# Approximate values from a learned model for real and hypothetical materials (not simulated directly)

[ML-r2SCAN] Sn8Ir2Se14O7 (P-62c): elastic constant (C13) = 20 GPa
[ML-r2SCAN] orthorhombic ZrCoSn2 (Immm): elastic constant (C13) = 69 GPa
[ML-r2SCAN] tetragonal Mg2Pt9Si (P4/mmm): elastic constant (C13) = 182 GPa
[ML-r2SCAN] tetragonal BaIr2RuSn (P4/nmm): elastic constant (C13) = 79 GPa